Estimated by a model fitted to DFT

We ran surrogate HSE06 on a Be_i interstitial beside Lu replacing a Hf atom in monoclinic HfO2 and found that its binding energy (positive if they attract) (Lu_Hf(-1) + Be_i(+2) → Lu_Hf–Be_i(+1)) is 0.67 eV.

When the F_Si–V_Si complex with charge +1 in 4H-SiC is calculated with estimated HSE06, the migration barrier is 7.23 eV.

We ran estimated HSE06 on a complex of one N atom in place of a host O atom and a single Ni interstitial at nearest-neighbour separation in rutile SnO2 (P42/mnm) (remark: shallow levels aren't counted) and found that its location of ε(+5/+3) above the valence band edge is 0.04 eV.

When the H_i-Si_i complex in silicon is calculated with ML-predicted HSE06, the binding energy of the +1 complex is 2.53 eV.

We ran ML-HSE on the complex formed by a vanadium interstitial defect and a vacant lanthanum site in hexagonal La2O3 (remark: shallow levels aren't counted) and found that its (3-/4-) CTL above the VBM is 5.26 eV.

We ran ML-predicted HSE06 on In substituting for Ga beside Ga at a Sb site in zinc-blende GaSb and found that its complex binding energy for total charge -2 is 0.13 eV.

When hafnium in place of one aluminum atom paired with substitutional rhenium on the aluminum sublattice in α-Al2O3 is calculated with ML-predicted HSE06, the pair binding energy (Hf_Al(-1) + Re_Al(-1) → Hf_Al–Re_Al(-2)) is 1.9 eV.

We ran estimated HSE06 on the nearest-neighbour pair of Mg substituting for Zn and Be substituting for Zn in InGaZnO4 (P2/m) (an ordered alloy) and found that its binding energy for E_F pinned at the conduction band's bottom is 0.03 eV.